Estimates, from a fitted model

Table. ML-estimated heat of formation [eV per atom].
Al0.2Y0.8N -1.78
Y2.94Hf0.06Fe5O12 -2.59
BaHgSi2As2O9 -2.28
GeSb (germanium antimonide) -0.02
LaTe6 -0.62
P4/mmm ZnNiFe2 -0.09
AlFe2 -0.21
Ba5Ti4S2O19 -3.02
Ce0.84Sm0.16O1.8 -3.81
NdV0.1P0.9O4 -3.30
EuAl3 -0.35
Ge0.76Si0.19Se -0.33
La3FeO6 -3.27
Tm2Cu2Se5 -1.26
InClO -1.70
Ga8ZnS4Se9 -0.87